Machine-learning estimates, not calculations

ML-predicted r²SCAN+rVV10 predicts that a Ti$_{8}$Se$_{3}$(001)/SiGe(110) junction (remark: this method failed a lab check: work of separation) has a work of separation of 2.6 J/m².
ML-predicted r²SCAN+rVV10 predicts that Pm-3m ScRh3(100) on P-4m2 Si3Ge(110) [diamond structure (100)] (remark: this method failed a lab check: work of separation) has a work of separation of 5.08 J/m².
ML-predicted r²SCAN+rVV10 gives the V-ended V$_{3}$Si(111) (A15 structure)/CoAl(110) interface (remark: this method has passed no lab check, and failed one on pairs that react) a work of separation of 3.98 J/m².
ML-predicted r²SCAN+rVV10 gives the N-ended Ta$_{2}$N(11$\bar{2}$1) (ε-Fe2N structure)/Au(001) interface (remark: this method has passed no lab check, and failed one on pairs that react) a work of separation of 1.74 J/m².
ML-predicted r²SCAN+rVV10 gives a Zr$_{2}$InN(0001)/CdP$_{2}$(110) junction (remark: this method failed a lab check: work of separation) a work of separation of 2.66 J/m².
ML-predicted r²SCAN+rVV10 predicts that a LiC(101)/CaCO$_{3}$(10$\bar{1}$4) junction has a work of separation of 0.63 J/m².
ML-predicted r²SCAN+rVV10 gives a Mo$_{5}$Ge$_{3}$(100)/Na$_{3}$OCl(100) junction (remark: this method failed a lab check: work of separation) a work of separation of 1.79 J/m².
ML-predicted r²SCAN+rVV10 predicts that a HfB$_{2}$(10$\bar{1}$1)/Ti$_{2}$AlC(0001) junction has a work of separation of 4.21 J/m².
ML-predicted r²SCAN+rVV10 predicts that a Ta$_{2}$AlC(0001)/Li$_{3}$Sb(110) junction (remark: this method failed a lab check: work of separation) has a work of separation of 2.45 J/m².
ML-predicted r²SCAN+rVV10 gives a FeRh(110)/CuGaS$_{2}$(110) junction (remark: this method failed a lab check: work of separation) a work of separation of 2 J/m².
ML-predicted r²SCAN+rVV10 predicts that a Ni$_{2}$In$_{3}$(10$\bar{1}$0)/Pt$_{2}$Ge$_{3}$(001) junction has a work of separation of 2.25 J/m².
ML-predicted r²SCAN+rVV10 gives an YNi$_{2}$(110)/LiTl(110) junction a work of separation of 2.17 J/m².
ML-predicted r²SCAN+rVV10 predicts that a Ni$_{3}$Sn$_{4}$(20$\bar{1}$)/CaHI(001) junction (remark: this method failed a lab check: work of separation) has a work of separation of 0.28 J/m².
ML-predicted r²SCAN+rVV10 gives a NiMnSb(110)/CoSi$_{2}$(110) junction a work of separation of 2.8 J/m².
ML-predicted r²SCAN+rVV10 predicts that an InAs(110)/ZnIn$_{2}$Te$_{4}$(100) junction has a work of separation of 0.49 J/m².
ML-predicted r²SCAN+rVV10 gives P63/mmc Tb(10-10) on Cmcm CaTi2O4(021) a work of separation of 3.15 J/m².
ML-predicted r²SCAN+rVV10 predicts that a MgCu$_{2}$(111)/PtCoO$_{2}$(01$\bar{1}$2) junction has a work of separation of 2.64 J/m².
ML-predicted r²SCAN+rVV10 gives a MnIr(112)/AgAlS$_{2}$(110) junction (remark: this method failed a lab check: work of separation) a work of separation of 2.04 J/m².
ML-predicted r²SCAN+rVV10 gives Pm-3n W(111) on Pnma CaH2(001) (remark: this method failed a lab check: work of separation) a work of separation of 2.5 J/m².
ML-predicted r²SCAN+rVV10 predicts that a La$_{2}$O$_{2}$Se(0001)/SrMg$_{2}$N$_{2}$(10$\bar{1}$1) junction has a work of separation of 0.75 J/m².
ML-predicted r²SCAN+rVV10 predicts that a TbTe(100)/Ti$_{3}$AlN(100) junction has a work of separation of 1.4 J/m².
ML-predicted r²SCAN+rVV10 gives Pm-3m Na3OCl(110) on F-43m ScAuSn(100) a work of separation of 0.82 J/m².
ML-predicted r²SCAN+rVV10 gives a LaCuOSe(102)/Ca$_{4}$P$_{2}$O(110) junction a work of separation of 0.88 J/m².
ML-predicted r²SCAN+rVV10 predicts that I4/mmm Pt2Si(100) on Fddd TiSi2(001) has a work of separation of 3.39 J/m².
ML-predicted r²SCAN+rVV10 predicts that an Ag$_{2}$BaS$_{2}$(10$\bar{1}$1)/LaBr$_{3}$(10$\bar{1}$0) junction has a work of separation of 0.32 J/m².
ML-predicted r²SCAN+rVV10 predicts that a W$_{2}$C(010)/K$_{2}$S(111) junction (remark: this method failed a lab check: work of separation) has a work of separation of 1.14 J/m².
ML-predicted r²SCAN+rVV10 predicts that a hexagonal La(0001)/trigonal La$_{2}$O$_{3}$(0001) junction (remark: this method failed a lab check: work of separation) has a work of separation of 1.43 J/m².
ML-predicted r²SCAN+rVV10 gives the Ta-ended Ta$_{2}$B(001) (CuAl2 structure)/Ir(001) interface (remark: this method has passed no lab check, and failed one on pairs that react) a work of separation of 6.57 J/m².
ML-predicted r²SCAN+rVV10 gives a Mo$_{3}$Ge(111)/TlErS$_{2}$(0001) junction (remark: this method failed a lab check: work of separation) a work of separation of 1.4 J/m².
ML-predicted r²SCAN+rVV10 predicts that P63mc AlN(0001)A on R-3m Cs2O(0001) has a work of separation of 0.67 J/m².
ML-predicted r²SCAN+rVV10 predicts that a Mo$_{2}$C(010)/LiOH(001) junction (remark: this method failed a lab check: work of separation) has a work of separation of 0.97 J/m².
ML-predicted r²SCAN+rVV10 predicts that a TiGa$_{3}$(001)/TiN(100) junction has a work of separation of 1.82 J/m².